Estimated by a model fitted to DFT

crystal & functional & remark & work of separation (WoS) [J/m2] \\
\hline
ε-Cu15Si4(110)/fcc Pt(111) & estimated r2SCAN+rVV10 & - & 3.82 \\
cubic LaNi2(100)/ferroelectric orthorhombic HfO2(100) & estimated r2SCAN+rVV10 & this method failed a lab check: work of separation & 1.97 \\
hexagonal Ru7B3(11-20)/C15 HfMo2(110) & estimated r2SCAN+rVV10 & - & 5.71 \\
fcc Au(110)/cubic SrZrO3(100) & estimated r2SCAN+rVV10 & this method failed a lab check: work of separation & 1.3 \\